Learned estimates of DFT results for materials that may not exist

Calculations on amorphous Ga–Ge–Sb–S (9 at.% Ga, 6 at.% Ge, 50 at.% Sb and 35 at.% S) with ML-HSE06 (remark: a learned potential made the glass) yield an estimated E$_g$ excluding tail states of 1.5 eV.
Calculations on amorphous Ga12Si23Se65 with ML-HSE06 (remark: a learned potential made the glass) yield an estimated E$_g$ excluding tail states of 2.7 eV.
Calculations on amorphous SiAlLaO$_x$ (Si:Al:La = 74:16:10) with ML-r²SCAN (remark: a learned potential made the glass) yield an estimated E$_g$ including tail states of 4.4 eV.
With ML-HSE06, we obtain for amorphous silicon tantalum oxide (Ta/(Si+Ta) = 0.15) (remark: a learned potential made the glass) an estimated E$_g$ including tail states of 5.7 eV.
With ML-HSE06, we obtain for amorphous SrAlTaO$_x$ (Sr:Al:Ta = 47:42:11) (remark: a learned potential made the glass) an estimated E$_g$ including tail states of 4.9 eV.
Calculations on amorphous Si72La18Ti10 oxide with ML-HSE06 (remark: a learned potential made the glass) yield an estimated E$_g$ including tail states of 5.0 eV.
With ML-r2SCAN+D3, we obtain for amorphous As30Sb8Te45Se17 (remark: a learned potential made the glass) an estimated E$_g$ excluding tail states of 1.1 eV.
Calculations on amorphous Al-Si-Sr-O-N (cation ratio Al:Si:Sr = 65:27:8, N/(N+O) = 0.15) with ML-r²SCAN (remark: a learned potential made the glass) yield an estimated E$_g$ including tail states of 3.5 eV.
Calculations on amorphous LaAlSiO$_x$ (La:Al:Si = 47:46:7) with ML-r²SCAN (remark: a learned potential made the glass) yield an estimated E$_g$ including tail states of 4.1 eV.
Calculations on amorphous Te-O-N (N/(N+O) = 0.12) with ML-HSE06 (remark: a learned potential made the glass) yield an estimated E$_g$ including tail states of 3.0 eV.
Calculations on amorphous Ge75Al18Sr7 oxide with ML-r²SCAN (remark: a learned potential made the glass) yield an estimated E$_g$ including tail states of 3.6 eV.
Calculations on amorphous MgGeYO$_x$ (Mg:Ge:Y = 39:34:27) with ML-HSE06 (remark: a learned potential made the glass) yield an estimated E$_g$ including tail states of 4.8 eV.
Calculations on amorphous S66La27Sc7 oxynitride with 8% N with ML-r²SCAN (remark: a learned potential made the glass) yield an estimated E$_g$ including tail states of 3.6 eV.
With ML-r2SCAN+D3, we obtain for amorphous Ga–Se (23 at.% Ga and 77 at.% Se) (remark: a learned potential made the glass) an estimated E$_g$ excluding tail states of 1.3 eV.
With ML-r²SCAN, we obtain for amorphous SiScTaAlO$_x$ (Si:Sc:Ta:Al = 72:19:5:4) (remark: a learned potential made the glass) an estimated E$_g$ including tail states of 4.3 eV.
Calculations on amorphous Ge–Si–Te–Se (18 at.% Ge, 12 at.% Si, 11 at.% Te and 59 at.% Se) with ML-r2SCAN+D3 (remark: a learned potential made the glass) yield an estimated E$_g$ excluding tail states of 1.6 eV.
Calculations on amorphous Ge–Si–Se–S (21 at.% Ge, 6 at.% Si, 24 at.% Se and 49 at.% S) with ML-HSE06 (remark: a learned potential made the glass) yield an estimated E$_g$ excluding tail states of 2.9 eV.
With ML-r2SCAN+D3, we obtain for amorphous Ge–As–S (51 at.% Ge, 6 at.% As and 43 at.% S) (remark: a learned potential made the glass) an estimated E$_g$ excluding tail states of 1.5 eV.
With ML-HSE06, we obtain for amorphous Ga89Sr11 oxynitride with 21% N (remark: a learned potential made the glass) an estimated E$_g$ including tail states of 3.4 eV.
Calculations on amorphous AlSiSrTiO$_x$ (Al:Si:Sr:Ti = 42:26:24:8) with ML-HSE06 (remark: a learned potential made the glass) yield an estimated E$_g$ including tail states of 4.9 eV.
Calculations on amorphous Si-Ta-O-N (cation ratio Si:Ta = 87:13, N/(N+O) = 0.22) with ML-HSE06 (remark: a learned potential made the glass) yield an estimated E$_g$ including tail states of 3.6 eV.
With ML-r²SCAN, we obtain for amorphous LaSiTiO$_x$ (La:Si:Ti = 61:31:8) (remark: a learned potential made the glass) an estimated E$_g$ including tail states of 3.9 eV.
With ML-HSE06, we obtain for amorphous Si62Y20Al18 oxynitride with 17% N (remark: a learned potential made the glass) an estimated E$_g$ including tail states of 4.8 eV.
With ML-HSE06, we obtain for amorphous TaMgSiO$_x$ (Ta:Mg:Si = 47:36:17) (remark: a learned potential made the glass) an estimated E$_g$ including tail states of 5.0 eV.
With ML-HSE06, we obtain for amorphous Sc58As36Ti6 oxide (remark: a learned potential made the glass) an estimated E$_g$ including tail states of 4.8 eV.
With ML-r²SCAN, we obtain for amorphous As64La36 oxide (remark: a learned potential made the glass) an estimated E$_g$ including tail states of 3.7 eV.
With ML-HSE06, we obtain for amorphous Sr-Si-O-N (cation ratio Sr:Si = 54:46, N/(N+O) = 0.22) (remark: a learned potential made the glass) an estimated E$_g$ including tail states of 3.8 eV.
Calculations on amorphous P17S83 with ML-r2SCAN+D3 (remark: a learned potential made the glass) yield an estimated E$_g$ excluding tail states of 2.5 eV.
With ML-r2SCAN+D3, we obtain for amorphous Ge–Sb–Te–S (15 at.% Ge, 6 at.% Sb, 3 at.% Te and 76 at.% S) (remark: a learned potential made the glass) an estimated E$_g$ excluding tail states of 2.0 eV.
With ML-r2SCAN+D3, we obtain for amorphous Ge–Si–Te–Se (22 at.% Ge, 13 at.% Si, 54 at.% Te and 11 at.% Se) (remark: a learned potential made the glass) an estimated E$_g$ excluding tail states of 1.1 eV.
Calculations on amorphous Si-Y-Ti-O-N (cation ratio Si:Y:Ti = 50:44:6, N/(N+O) = 0.12) with ML-r²SCAN (remark: a learned potential made the glass) yield an estimated E$_g$ including tail states of 3.0 eV.
With ML-r²SCAN, we obtain for amorphous Si49La42Ti9 oxynitride with 22% N (remark: a learned potential made the glass) an estimated E$_g$ including tail states of 2.7 eV.